# A fitted model's guesses for possibly hypothetical materials

Calculations on Li$_4$CaN$_2$O$_9$ in I-42d with ML-r2SCAN+rVV10 shifted to the HSE06 gap yield a refractive index at 589 nm (along c) of 1.64.